Surrogate-model predictions

Within surrogate r2SCAN+rVV10, a P63/mmc ZrNi3 (10-10)/P63/mmc Cd (10-10) junction is found to have an ideal work of separation of 2.81 J/m2.